Surrogate-model predictions

## MoN (10$\bar{1}$1) [P6$_{3}$mc]/SrHg (110) [Pm$\bar{3}$m]
estimated r²SCAN+rVV10 results
interfacial work of separation: 2 J/m²

## PrB$_{6}$ (111) [Pm$\bar{3}$m]/ZnGa$_{2}$O$_{4}$ (111) [Fd$\bar{3}$m]
estimated r²SCAN+rVV10 results
remark: this method failed a lab check: work of separation
interfacial work of separation: 1.91 J/m²

## Au (100) [Fm$\bar{3}$m]/CuTe (001) [Pmmn]
estimated r²SCAN+rVV10 results
interfacial work of separation: 0.89 J/m²

## NiGe (101) [Pnma]/MgBr$_{2}$ (0001) [P$\bar{3}$m1]
estimated r²SCAN+rVV10 results
remark: this method failed a lab check: work of separation
interfacial work of separation: 0.25 J/m²